We used a machine-learned model to estimate what the named method would give for every value below; these are not calculations or measurements. Some random noise has been added.

Next is an extra Al atom between lattice sites in the first coordination shell of B substituting for Si in silicon (remark: all defects neutral), where surrogate HSE06 puts the defect-defect binding energy at 1.5 eV.
The short answer is that the surrogate r2SCAN segregation energy (negative when the best interface site is more stable than a site inside the semiconductor) for one Ge atom in place of a host Si atom sitting between the Ti5Sn3 (relaxed from COD 1541129) film and the Si(111) surface (remark: an idealized interface) is -0.2 eV.
Checked the surrogate r2SCAN interfacial segregation energy (energy at the preferred interface site, taking the semiconductor interior as zero) for an interface between amorphous Zn0.7Zr0.3O1.3 and Si(001) containing one N atom in place of a host Si atom (remark: an idealized interface; a learned potential made the glass) and got -2.1 eV.
Estimated neutral-pair binding energy (positive when the pair is more stable than its separate neutral parts) for the S_O substitutional defect directly beside interstitial Zn in hexagonal La2O3 (surrogate HSE06): 0.0 eV.
The value we adopt for the surrogate r2SCAN separation energy per unit area (after relaxation, impurity kept on the side that minimizes the energy) of TiAl(101)/Ti-ended Ti2SnC(0001) (211 MAX structure) with an amount of Cr equivalent to 0.40 ML between film and substrate (remark: not checked against measurements) is 2.99 J/m2.
Note that the surrogate r2SCAN best-site segregation energy for C on the Si sublattice at the interface between TiPt3 and Si(111) (remark: an idealized interface) is -0.5 eV.
Density functional theory with surrogate HSE06 puts the neutral complex binding energy for the first-neighbour pair formed by a single Pt interstitial and one Bi atom in place of a host Ge atom in germanium at about 0.7 eV.
Question: For SiGe (F-43m) containing substitutional Ca on the Ge site and the As-on-Si substitution as nearest neighbours (remark: all defects neutral), what is the pair binding energy in surrogate HSE06? Answer: about 1.85 eV.
The relaxed separation energy per unit area for the Ta(110)/In2O3(110) (bixbyite structure) interface with 13.8 atoms/nm² of B (remark: this method failed a lab check: a work of adhesion's change between two substrates), according to surrogate r2SCAN+rVV10, is 2.04 J/m2.
Using surrogate r2SCAN, we find that the segregation energy (energy change on moving the dopant from inside the semiconductor to its most stable interface site) for the Ga-on-Si substitution at the interface that Si(111) forms with Mo3Ge (remark: an idealized interface) is about -1.0 eV.
The surrogate r2SCAN+rVV10 relaxed adhesion energy (work per area to split the interface, minimized over which surface keeps the impurity) for the Sn(100)/fluorite-type CoSi2(110) interface after the addition of a sheet density of 2.5e14 Si atoms per cm² (remark: this method has passed no lab check, and failed one on pairs that react) is 1.64 J/m².
With surrogate r2SCAN, the bulk-to-interface segregation energy for the Lu3Si5/Ge(110) interface with substitutional Bi (remark: an idealized interface) is -1.3 eV.
